| Formula | Symmetry | System | Method | Remark | Result |
|---|---|---|---|---|---|
| K (110)/rutile-structured GeO2 (100) | - | - | ML-r²SCAN+rVV10 | this method failed a lab check | reversible work per unit area to separate the interface into two free surfaces 1.10 J m⁻² |
| Cu2HgSiS4 (010) (Pmn21) covered by Y3TaO7 (100) (C2221) | - | - | ML-r²SCAN+rVV10 | this method failed a lab check | work per unit area to separate the interface into two free surfaces 0.76 J m⁻² |
| Co12Rh3Pt | P42/mnm | - | ML-r2SCAN | - | bulk modulus K 215 GPa |
| triclinic Na2S6Tm2U | P-1, No. 2 | - | ML-HSE06 | 4f levels left out | estimated electronic band gap 2.62 eV |
| Hg3MoO(CO3)(O2)2 | Cm | - | ML-r2SCAN | - | ε_s 12.4 |
| cubic Cs2F6Ge | Fm-3m, No. 225 | - | ML-r2SCAN | - | hole eff. mass 20.3 m₀ |
| TbCoGeH2 | P63/mmc | - | ML-r²SCAN, quasi-harmonic to first order | - | r²SCAN orientation-averaged coefficient of linear thermal expansion at room temperature 11.8 ppm/°C |
| orthorhombic HfNd2S5 | Pnma, No. 62 | - | ML-HSE06 | 4f levels left out | estimated electronic band gap 1.90 eV |
| rhombohedral GeTeTh2 | R-3m, No. 166 | (10-17) slab | ML-PBEsol | - | specific surface energy 0.99 J m⁻² |
| cubic FeSiW | F-43m, No. 216 | - | ML-r2SCAN | - | r2SCAN-BTE orientationally averaged lattice thermal conductivity at room temperature in the isotopically pure limit 44 W m-1 K-1 |
| ThZr7O8Se8 | R3 | - | ML-r²SCAN+rVV10 | - | elastic shear modulus 57 GPa |
| non-crystalline 78.2SiO2-11.7Al2O3-10.1SrO (mol%) | - | - | ML-r2SCAN | a learned potential made the glass | estimated band gap (tail states included) 4.61 eV |
| tetragonal NbZr | P4/nmm, No. 129 | neutral V_Nb, in the niobium-rich limit | ML-r2SCAN | - | energy of formation 2.13 eV |
| rhombohedral AgLa2Mg16 | R3m, No. 160 | pair of Ag_Mg and Mg_Ag antisite defects, charge: 0 | ML-r2SCAN | - | formation energy of a close antisite pair -0.21 eV |
| monoclinic BiRhSi | P21/c, No. 14 | (100) slab | an ML model of the study of adsorption in HSE06 (starting from r²SCAN's structures) | - | energy of adsorption of CO from the Heyd–Scuseria–Ernzerhof (HSE06) functional -0.82 eV |
| cubic Fe3GaO6 | Ia-3, No. 206 | vacancy-mediated O self-diffusion, ion charge: -2, path: the easiest | ML-r²SCAN on a learned potential's paths | - | migration barrier 0.94 eV |